Crystal; Symmetry; Theory; Hole effective mass m_h* [mₑ]
RbKHgSe2; I4mm; ML-r²SCAN; 1.62
K2CeUO6; Fm-3m; ML-r²SCAN; 1.68
C2H2KN5O2; P21; ML-r2SCAN+rVV10; 14.0
Rb4Mg4As3P9O24; R3; ML-r²SCAN; 7.1
CsAs2S3; Pmmn; ML-r²SCAN; 2.57
FeHP2O6; P-1; ML-r²SCAN; 20.4
SmNiW2O8; P-1; ML-r²SCAN; 9.3
Ra2VN3; C2/c; ML-r²SCAN; 2.02
Rb2Sc2TiSe6; C2/m; ML-r2SCAN+rVV10; 0.45
K2YPuSe4; P2/m; ML-r²SCAN; 1.37
Rb2GeAs2; Ibam; ML-r2SCAN+rVV10; 1.05
MgNbF6; P-1; ML-r2SCAN+U; 22.9
Ca10Y14GeTe32; Imma; ML-r2SCAN+rVV10; 1.64
K2PbMnBr6; C2/m; ML-r2SCAN+U+rVV10; 1.45
LaZnTlTe3; Cmcm; ML-r2SCAN+rVV10; 0.58
Ba3TiMn2O9; C2; ML-r2SCAN+U; 3.6